Estimates, from a fitted model

Each compound, then its ML-estimated thermal conductivity λ [W/(m K)]
potassium iron sulfide K3Fe2S4 (Pnma, No. 62): 2.63
platinum tungsten fluoride Pt0.02W0.98F6: 1.53
thulium aluminum oxide TmAlO3: 6.9
cesium silver iodide CsAgI2: 0.262
Na2ScBiH6O7: 1.22
Cu0.88Ag0.1InTe1.84Se0.16: 1.95
Ba21H14S20Br16: 1.06
yttrium cobalt oxide Y3Co5O12: 7.7
Mn2GeO5: 4.02
lanthanum europium oxide LaEuO3: 3.48
Mg2Ge0.9Si0.1 (Fm-3m): 4.20
sodium potassium aluminum telluride Na0.4K0.6AlTe2: 0.92
nickel copper cobalt sulfide Ni0.36Cu0.64Co2S4: 4.64
Sr4HoB3O10: 1.56
potassium gallium sulfide KGaS2: 2.77
Ba0.3Cd0.7Ga2GeS6: 0.97